Properties predicted by machine learning for possibly hypothetical materials (not first-principles results):

Ba3Pt7Al2 (R-3m) by ML-r2SCAN meta-GGA -> small-sphere absorption in water over the 400–700 nm range 18.4 μm²/μm³
SrGaO2I (C2/m, no. 12) by ML-r2SCAN shifted to the HSE06 gap -> lowest photon energy with direct absorption coefficient α_dir ≥ 10 μm⁻¹ 5.31 eV
Sr6Ca12Y10Cu9N5 (P4_2mc, no. 105) by ML-r2SCAN meta-GGA -> universal anisotropy factor AU 0.48
Pt2PdZn7 (P3m1, no. 156) by ML-r2SCAN meta-GGA -> small-sphere absorption in water over the 400–700 nm range 25.1 μm²/μm³
LaAlMoO6 (P312, no. 149) by ML-r2SCAN meta-GGA -> hole eff. mass (c direction) 1.52 m0
Zn5Al2S8 (I-4m2, no. 119) by ML-r2SCAN meta-GGA -> maximum shear piezoelectric coefficient d 2.10 pC/N
Ge0.25Si0.75/Zn0.5625Cd0.4375Se0.75Te0.25 heterojunction, strained to Si (110) by ML-HSE06+SOC -> estimated bandgap of the second layer 0.87 eV
CdGaPTe (R3m, no. 160) by ML-r2SCAN meta-GGA -> effective mass of the hole polaron 0.44 m0